Estimates from a network trained on simulations for possibly hypothetical materials (not simulated directly)

formula, symmetry, theory, vibrational free energy at 298 K [meV atom⁻¹]
Mn3Ta, "Pm-3m, cubic", ML-DFT (r2SCAN), -11
cubic ZrOS, -, ML-DFT (r2SCAN), 27